Estimated by a model fitted to DFT

- HfO2 (space group Pca21), Mg on Hf's site next to P on O's site: surrogate HSE E$_{bind}$ (isolated defects minus complex) for neutral defects 4.38 eV